About these data: all values are estimated by a machine-learned model of the named method and are neither calculated nor measured. Some random noise has been added.

Applied to the S interstitial at the interface that SiGe (001) forms with HfMo2 (remark: an idealized interface), ML-predicted r²SCAN gives the segregation energy (energy change on moving the dopant from inside the semiconductor to its most stable interface site) as -4.0 eV.
Entry for Al at an interstitial site held at the dopant-decorated vacancy NV in diamond cubic elemental silicon (Fd-3m): ML-predicted HSE06 trapping energy (energy released when the neutral cluster binds one more neutral interstitial) = 5.27 eV.
In ML-predicted HSE06, the binding energy (positive if they attract) (between neutral defects) associated with the Mo_Ge–B_i center in diamond-cubic germanium (Fd-3m) is 2.46 eV.
In this work, the trapping energy (energy released when the neutral cluster binds one more neutral interstitial) for diamond cubic Si containing the Fe_i defect attached to a dopant-vacancy complex of composition Te4V at the ML-predicted HSE06 level is 0.9 eV.
The ML-predicted r²SCAN value of the dopant segregation energy for substitutional B on the Si site at the buried interface of ZrOs (relaxed from COD 1523503)-covered Si (001) (remark: an idealized interface) is -0.99 eV.
Entry for the S interstitial at the SiGe (001) face beneath a layer of NiSi (MnP type) (remark: an idealized interface): ML-predicted r²SCAN bulk-to-interface transfer energy (dopant energy at the best interface site minus that in the semiconductor) = -3.1 eV.
For the Pd_i defect where ScSb meets Ge (001) (remark: an idealized interface), the ML-predicted r²SCAN interface segregation energy (lowest-energy interface site minus semiconductor bulk site) is -2.1 eV.
For the bulk-to-interface transfer energy (dopant energy at the best interface site minus that in the semiconductor) of the a-Hf2La2O7/Si (001) interface with the Al interstitial (remark: an idealized interface; a learned potential made the glass), ML-predicted r²SCAN yields -3.8 eV.
[ML-predicted HSE06] The binding energy (neutral pair from neutral constituents, positive if bound) for Mn on Ge's site next to interstitial Mn in zinc-blende SiGe (F-43m, an ordered alloy) is 2.2 eV.
For Ta3N5 (011) (pseudobrookite type) coated with Ir (001), with 5.3e14 atoms/cm² of O at the boundary (remark: this method failed its lab check), ML-predicted r2SCAN+rVV10 gives the work of adhesion (energy per area to part the interface into relaxed surfaces, leaving the impurity where the energy is lower) as 1.80 J m-2.
Our ML-predicted HSE06 estimate of the binding energy for 1L-MoSe2 containing an extra Fe atom on the monolayer and one Hf atom in place of a host Mo atom as nearest neighbours (remark: all defects neutral) is 1.8 eV.
ML-predicted HSE06 | Ge-site Zr neighboring Si-site P in zinc-blende SiGe (an ordered alloy) | binding energy (isolated defects minus complex) for neutral pair from neutral constituents | 1.4 eV
According to ML-predicted r²SCAN, the interface segregation energy (referenced to the dopant inside the semiconductor, negative if the best interface site attracts it) for a single Sn atom replacing Si where a-Al0.5Ca0.5O0.91N0.23 meets Si3Ge (001) (remark: an idealized interface; a learned potential made the glass) equals 0.5 eV.
For substitutional molybdenum on the hafnium site neighboring an interstitial aluminum atom in m-HfO<sub>2</sub>, the ML-predicted HSE06 binding energy for neutral pair from neutral constituents (isolated defects minus complex) is 4.5 eV.
At the ML-predicted r²SCAN level, the interface segregation energy (referenced to the dopant inside the semiconductor, negative if the best interface site attracts it) for the LaGe (relaxed from COD 7222537)/Si (001) interface with one Li atom in an interstitial position (remark: an idealized interface) is -0.42 eV.
